Estimated by a model fitted to DFT

We ran ML-estimated r2SCAN+rVV10 on Pm-3m Ni3Si(100) on P63/mmc Hf(10-10) and found that its work of separation is 5.13 J/m2. When an Ir2P(111)/AgCuS(001) junction is calculated with ML-estimated r2SCAN+rVV10 (remark: this method failed a lab check: work of separation), the work of separation is 2.38 J/m2. When Pm-3m LuMg(111) on R-3m Sr3P2O8(0001) is calculated with ML-estimated r2SCAN+rVV10 (remark: this method failed a lab check: work of separation), the work of separation is 1.47 J/m2. We ran ML-estimated r2SCAN+rVV10 on P63/mmc Ti3SiC2(0001) on P-3m1 CaI2(0001) (remark: this method failed a lab check: work of separation) and found that its work of separation is 0.18 J/m2. We ran ML-estimated r2SCAN+rVV10 on a HfC(100)/VN(100) junction and found that its work of separation is 1.95 J/m2. We ran ML-estimated r2SCAN+rVV10 on a Ta2Se(001)/ZrSi2(001) junction and found that its work of separation is 0.56 J/m2. When a MgPd(111)/RuB2(001) junction is calculated with ML-estimated r2SCAN+rVV10, the work of separation is 3.07 J/m2. We ran ML-estimated r2SCAN+rVV10 on Pb(111) on TiO2(001) (anatase structure) (remark: this method failed a lab check: a work of adhesion's change between two substrates) and found that its work of separation is 0.54 J/m2. When a LiZn(111)/Sr(10-10) junction is calculated with ML-estimated r2SCAN+rVV10, the work of separation is 0.96 J/m2. When a Mo2N(101)/Ni3P(100) junction is calculated with ML-estimated r2SCAN+rVV10, the work of separation is 5.16 J/m2. When a Mg(10-11)/ScSe(100) junction is calculated with ML-estimated r2SCAN+rVV10, the work of separation is 0.77 J/m2. When Pm-3n W(111) on P213 PdGa(111) is calculated with ML-estimated r2SCAN+rVV10, the work of separation is 4.97 J/m2.